Machine-learning estimates, not calculations

According to estimated r²SCAN+rVV10, P42/nmc HfO2(100) on R-3m Sb2Te2Se(0001) has a W_sep of 0.48 J/m^2.
According to estimated r²SCAN+rVV10, TiRe (110) (Pm-3m) grown on GaP (110) (F-43m) (remark: this method failed a lab check: work of separation) has a W_sep of 3.39 J/m^2.